Output of a DFT surrogate (not simulated directly).

We ran ML-r2SCAN+rVV10 on NiAl (110) in contact with NaTaO3 (010) (remark: this method failed a lab check) and found that its separation work is 0.68 J/m2. We ran ML-r2SCAN+rVV10 on Cd(0001) on Sc2Si2O7(110) (thortveitite structure) (remark: this method failed a lab check) and found that its separation work is 0.43 J/m2.